Machine-learning estimates, not calculations

ML-estimated r²SCAN+rVV10 run on TaSi₂(0001) with a Ni(111) overlayer finished: ideal work of separation (W_sep) = 4.65 J m⁻²
ML-estimated r²SCAN+rVV10 run on Li₃NbO₄(110) with a LuPd(110) overlayer (remark: this method failed a lab check: work of separation) finished: ideal work of separation (W_sep) = 1.2 J m⁻²